# ML estimates for real and hypothetical materials (not first-principles results)

ML-r2SCAN run on ordered Mg0.25Zn0.75Te in Pmn21 finished: bulk modulus B0 = 46.1 GPa
ML-r2SCAN run on Mg2CuGe(001) surface in P21/m finished: surface energy per unit area = 0.80 J/m²
ML-r2SCAN+rVV10 run on Gd6BeI12 in R-3 finished: electron band mass = 3.9 m0
ML-r2SCAN+rVV10 with HSE06 band edges run on Pm-3m LaPd3(100) on Pnma Sb2Se3(100) (remark: this method failed a lab check) finished: n-type Schottky barrier height = 0.64 eV
ML-r2SCAN+rVV10 with HSE06 band edges run on InGaO3(10-12) [P63/mmc]/nickel titanate (0001) [R-3] heterojunction finished: valence-band offset (film minus the substrate) = -1.20 eV
ML-r2SCAN with HSE06 band edges run on RbGa3 in I-4m2, substitutional Ba impurity at the Rb site (BaRb), under the most favorable growth conditions for the defect (remark: further charges may be stable) finished: formation energy ΔEf with the Fermi level at the center of the bandgap = 0.43 eV
ML-r2SCAN+rVV10 run on a-Al0.59Zr0.28Sc0.13O1.64 (remark: a learned potential made the glass) finished: mass density (ρ) = 4.02 g/cm3
ML-HSE06 + spin-orbit coupling run on Si0.5Ge0.5/C on Si0.5Ge0.5(001) (remark: this method failed a lab check) finished: valence-band offset (first layer minus the second layer) = 0.94 eV
ML-r2SCAN run on Li2In2TiO6 in C2/m finished: modulus of rigidity = 48.7 GPa
ML-r2SCAN run on HgSnBi2 in Pmmn finished: modulus of rigidity = 14.8 GPa
ML-HSE06 + spin-orbit coupling run on In0.375Ga0.625Sb/Al0.25Ga0.75Sb on GaSb(001) (remark: this method failed a lab check) finished: valence-band offset (first layer minus the second layer) = 0.24 eV
ML-r2SCAN+rVV10 run on SrLa3Te4 in R-3m finished: formation energy from the elements = -1.89 eV/atom